glassy S0.76Ge0.15As0.09 was studied in an ML model of a learned potential, where its specific mass equals 2.4 g/cc. glassy silicon tantalum oxynitride (Si0.53Ta0.47O1.543N0.461) was studied in an ML model of a learned potential, where its specific mass equals 4.9 g/cc. glassy Si0.57Ta0.43O2.21 was studied in an ML model of a learned potential, where its specific mass equals 4.2 g/cc. Within an ML model of a learned potential, glassy Se0.55Ge0.34As0.11 is found to have a specific mass of 4.4 g/cc. Within an ML model of a learned potential, glassy lanthanum silicon scandium oxynitride (La0.36Si0.34Sc0.3O1.017N0.436) is found to have a specific mass of 4.6 g/cc. Within an ML model of a learned potential, glassy silicon aluminum oxynitride (Si0.69Al0.31O1.483N0.241) is found to have a specific mass of 2.5 g/cc. glassy aluminum scandium tantalum oxynitride (Al0.64Sc0.26Ta0.1O1.029N0.381) was studied in an ML model of a learned potential, where its specific mass equals 4.0 g/cc. glassy Si0.48Ti0.28Al0.24O1.88 was studied in an ML model of a learned potential, where its specific mass equals 2.7 g/cc. Within an ML model of a learned potential, glassy La0.5Si0.39Mg0.11O1.64 is found to have a specific mass of 4.7 g/cc. Within an ML model of a learned potential, amorphous Si37Ta31Mg23Al9 oxide is found to have a specific mass of 4.3 g/cc. amorphous Ge9Si14Se77 was studied in an ML model of a learned potential, where its specific mass equals 3.6 g/cc. glassy La0.49Si0.28Al0.23O1.64 was studied in an ML model of a learned potential, where its specific mass equals 4.7 g/cc. glassy silicon aluminum oxynitride (Si0.55Al0.45O1.247N0.352) was studied in an ML model of a learned potential, where its specific mass equals 2.7 g/cc. Within an ML model of a learned potential, glassy Se0.37Ge0.35S0.18Si0.1 is found to have a specific mass of 3.8 g/cc. amorphous Si80Mg20 oxynitride with 27% N was studied in an ML model of a learned potential, where its specific mass equals 2.6 g/cc. Within an ML model of a learned potential, glassy Sr0.48Si0.45Mg0.07O1.45 is found to have a specific mass of 3.6 g/cc.